Estimated by a model fitted to DFT

ML-estimated r2SCAN+rVV10 run on orthorhombic NiGe(011) on cubic SrS(100) (remark: this method failed a lab check: work of separation) finished: interfacial work of separation = 0.6 J/m2
ML-estimated r2SCAN+rVV10 run on B27-TiB(101) on zinc-blende BeTe(110) (remark: this method failed a lab check: work of separation) finished: interfacial work of separation = 1.9 J/m2
ML-estimated r2SCAN+rVV10 run on trigonal Sc2C(0001) on face-centered cubic Ag(111) finished: interfacial work of separation = 2.6 J/m2
ML-estimated r2SCAN+rVV10 run on cubic PrB6(111) on cubic NdB6(111) finished: interfacial work of separation = 2.8 J/m2